Machine-learning estimates, not calculations

Calculations on the vacancy-nickel pair (v_S–Ni_i) in tungstenite (tungsten disulfide) (P6_3/mmc) with estimated HSE (remark: shallow levels aren't counted) yield a trap level Et − Ev (1+/0) of 0.25 eV.
With estimated HSE, we obtain for Zn on W's site next to interstitial O in 2H-WSe2 (P63/mmc) (remark: shallow levels aren't counted) a trap level Et − Ev (1-/2-) of 0.8 eV.
Calculations on the selenium-carbon pair (Se_As–C_i) in cubic gallium arsenide with ML-HSE (remark: shallow levels aren't counted) yield a trap level Et − Ev (1+/0) of 0.69 eV.
With ML-predicted HSE, we obtain for Y on Sc's site next to interstitial Co in cubic Sc2O3 (Ia-3) (remark: shallow levels aren't counted) a trap level Et − Ev (1+/0) of 4.69 eV.
Calculations on the yttrium-zirconium pair (Y_Cu–Zr_Cu) in cuprite cuprous oxide with ML-estimated HSE (remark: shallow levels aren't counted) yield a trap level Et − Ev (2+/1+) of 0.89 eV.
Calculations on the barium-lithium pair (Ba_Al–Li_Al) in α-alumina (R-3c) with estimated HSE (remark: shallow levels aren't counted) yield a trap level Et − Ev (0/1-) of 1.92 eV.
With surrogate HSE, we obtain for the germanium-fluorine pair (Ge_Ga–F_i) in IGZO (InGaZnO4) (P2/m) (an ordered alloy) (remark: shallow levels aren't counted) a trap level Et − Ev (1+/0) of 0.47 eV.
With ML-predicted HSE, we obtain for Sn on Si's site next to Sr on Si's site in beta-Si3N4 (P63/m) (remark: shallow levels aren't counted) a trap level Et − Ev (0/1-) of 1.75 eV.